# A fitted model's guesses for real and hypothetical materials

At the ML-r2SCAN+rVV10 level, arsenene monolayer in contact with Fe(110) shows a work of adhesion W_adh for rigid separation of 1.78 J/m2.